Estimated by a model fitted to DFT

formula & symmetry & system & method & result \\
\hline
bixbyite In2O3 & - & nearest-neighbor pair of Re in place of one In atom and a Ge_In substitution & surrogate HSE06 & binding energy associated with Ge_In(+1) + Re_In(+4) → Ge_In–Re_In(+5) -1.05 eV \\
polar orthorhombic HfO2 & - & P_Hf-Co_i pair & ML-estimated HSE06 & pair binding energy at total charge 0 1.45 eV \\
h-BN & P63/mmc & Cd occupying one B site as a nearest neighbour of interstitial Li & ML-HSE06 & complex binding energy with E_F at the conduction band's bottom 1.04 eV \\
HfZrO4 & Pc & first-neighbour pair formed by Cr at an interstitial site and the Li-on-Hf substitution, an ordered alloy & ML-predicted HSE06 & binding energy when E_F lies at mid-gap 2.63 eV \\
monoclinic ZrO2 & - & 1NN complex of Li at an interstitial site with one C atom in place of a host O atom & estimated HSE06 & defect-pair binding energy for C_O(+6) + Li_i(+1) → C_O–Li_i(+7) -0.58 eV \\
α-quartz SiO2 & P3221 & Sr-on-Si substitution next to the Si monovacancy & surrogate HSE06 & binding energy (positive if they attract) (Sr_Si(0) + v_Si(0) → Sr_Si–v_Si(0)) 4.63 eV \\
rock-salt MgO & - & F on O's site next to interstitial Be & ML-HSE06 & neutral complex dissociation energy 0.68 eV \\
diamond cubic Si & Fd-3m & Cr at a Si site paired with a Si interstitial & ML-predicted HSE06 & binding energy with the Fermi level at the conduction band's bottom 1.76 eV \\
zinc-blende SiGe & F-43m & complex of an O_Ge substitution and a P_Ge substitution, an ordered alloy & estimated HSE06 & binding energy with pair and constituents neutral 0.84 eV \\
zircon, ZrSiO4 & - & V_Si-Ni_i complex & ML-estimated HSE06 & complex binding energy for total charge -1 4.78 eV \\
3C-carborundum & - & carbon vacancy paired with vanadium at an interstitial site & ML-estimated HSE & E_bind (positive means attraction) for Fermi level in the middle of the gap 1.41 eV \\
B4 ZnO & - & nearest-neighbor pair of an extra, interstitial Mn atom and Ti replacing a Zn atom & estimated HSE06 & complex binding energy for total charge +4 -1.63 eV \\
anatase TiO2 & I41/amd & Al_Ti-Na_i complex & surrogate HSE06 & stabilization energy of the pair in Al_Ti(-1) + Na_i(+1) → Al_Ti–Na_i(0) 0.28 eV \\
C & Fd-3m & Si on C's site next to Sn on C's site & ML-estimated HSE06 & reaction energy gain for Si_C(0) + Sn_C(0) → Si_C–Sn_C(0) -3.18 eV \\
wurtzite GaN & P63mc & 1NN complex of one Li atom in an interstitial position with F at an interstitial site & surrogate HSE06 & complex binding energy for total charge +2 0.01 eV \\
wurtzite AlN & P63mc & nearest-neighbor pair of interstitial H and Ti in place of one Al atom & ML-predicted HSE06 & charge-neutral pair binding energy 2.6 eV \\
beta-Si3N4 & - & 1NN complex of Fe occupying one Si site with Ge on the Si sublattice & surrogate HSE06 & pair binding energy at total charge +1 0 eV \\
CuAu-I ordered InGaAs2 & P-4m2 & extra, interstitial Cl atom beside Nb substituting for Ga, an ordered alloy & estimated HSE06 & binding energy of the pair in charge state -1 0.55 eV \\
2H-WS2 & P63/mmc & complex of a Cl atom occupying a S site and interstitial F & ML-estimated HSE06 & binding energy of the pair in charge state 0 0.76 eV \\
B3 AlAs & - & Hf_Al substitution next to Li on the Al site & ML-estimated HSE06 & E_B (neutral) 2.12 eV \\
cuprite (Cu2O) & - & germanium at a copper site paired with silicon on the copper site & surrogate HSE06 & binding energy for E_F pinned at the valence band's top -0.41 eV \\
wurtzite BeO & - & substitutional S on the O site as a nearest neighbour of the H_i defect & surrogate HSE06 & charge-conserving binding energy for S_O(0) + H_i(-1) → S_O–H_i(-1) 0.43 eV \\
tetragonal SrTiO3 & - & Ge occupying one Ti site in the first coordination shell of the Ge-on-Sr substitution & ML-HSE06 & association energy for Ge_Sr(-2) + Ge_Ti(0) → Ge_Sr–Ge_Ti(-2) -0.05 eV \\
hexagonal La2O3 & - & complex of substitutional Ge on the La sublattice and S on the O site & ML-estimated HSE06 & charge-conserving binding energy for Ge_La(+1) + S_O(+2) → Ge_La–S_O(+3) 1.09 eV \\